Rough figures, taken from calculations and perturbed at random.

The approximate HSE06 + SOC data give the valence band offset ΔEv (positive if lower in Al0.25Ga0.75As0.25Sb0.75) for the GaSb/Al0.25Ga0.75As0.25Sb0.75 interface, pseudomorphic on InAs(001) as 0.3 eV.
[approximate HSE06 + SOC] The valence band offset ΔEv (positive if lower in Al0.25Ga0.75Sb) for the InAs/Al0.25Ga0.75Sb interface, pseudomorphic on GaSb(001) is about -0.27 eV.
Estimated valence band offset ΔEv (positive if lower in InP) for MgSe/InP on InP(110) (approximate HSE06 + SOC): about -1.1 eV.
If approximate HSE06 + SOC is used for the In0.1875Al0.8125P/GaAs0.4375P0.5625 interface, pseudomorphic on GaAs0.1875P0.8125(001), the resulting valence band offset ΔEv (positive if lower in GaAs0.4375P0.5625) is about -0.7 eV.
Q: What is the approximate HSE06 + SOC valence band offset ΔEv (positive if lower in Hg0.6875Mg0.3125Te) for the Hg0.625Zn0.375Te/Hg0.6875Mg0.3125Te interface, pseudomorphic on CdTe(001)? A: about 0.09 eV.
Evaluating the valence band offset ΔEv (positive if lower in In0.4375Ga0.5625As) for the AlAs0.5Sb0.5/In0.4375Ga0.5625As interface, pseudomorphic on In0.4375Ga0.5625As(001) with approximate HSE06 + SOC gives about -0.2 eV.
For the In0.875Al0.125As0.1875P0.8125/In0.125Al0.125Ga0.75As interface, pseudomorphic on InP(001), the approximate HSE06 + SOC valence band offset ΔEv (positive if lower in In0.125Al0.125Ga0.75As) is -0.32 eV.
For the Al0.5Ga0.5As0.625P0.375/In0.375Al0.625P interface, pseudomorphic on GaAs(001), we find the approximate HSE06 + SOC valence band offset ΔEv (positive if lower in In0.375Al0.625P) to be about 0.42 eV.
Going by approximate HSE06 + SOC, the valence band offset ΔEv (positive if lower in In0.75Ga0.25Sb) for In0.75Al0.25Sb/In0.75Ga0.25Sb on InSb(001) (remark: a layer has next to no gap) should be -0.13 eV.
The approximate HSE06 + SOC result for the valence band offset ΔEv (positive if lower in InSb) of InAs0.1875Sb0.8125/InSb on InAs0.1875Sb0.8125(001) (remark: a layer has next to no gap) is about -0.41 eV.
The short answer is that the approximate HSE06 + SOC valence band offset ΔEv (positive if lower in Si) for Si0.25Ge0.75/Si on Si(001) is 0.5 eV.
Modelling the β-Al0.5Ga1.5O3/β-Al0.25In0.25Ga1.5O3 interface, pseudomorphic on β-Ga2O3(010) (remark: this method failed a lab check: barrier for holes) with approximate dielectric-dependent hybrid + SOC, one finds that the valence band offset ΔEv (positive if lower in β-Al0.25In0.25Ga1.5O3) is 0.0 eV.
Method: approximate HSE06 + SOC; property: valence band offset ΔEv (positive if lower in ZnS0.6875Se0.3125); structure: the Zn0.125Mg0.875S/ZnS0.6875Se0.3125 interface, pseudomorphic on Zn0.5625Cd0.4375S(001); value: -1.23 eV.
Approximate HSE06 + SOC predicts the valence band offset ΔEv (positive if lower in Al0.4375Ga0.5625N) for the GaN/Al0.4375Ga0.5625N interface, pseudomorphic on GaN(0001) (remark: this method failed a lab check: barrier for holes) to be about 0.5 eV.
